Calculated results with some random noise added

Crystal	Space group	System	Method	Complex binding energy for Fermi energy at mid-gap (positive if bound) [eV]
monoclinic ZrO<sub>2</sub>	P2<sub>1</sub>/c	Sc-on-Zr substitution adjacent to a Ca-on-Zr substitution	approximate HSE	-0.33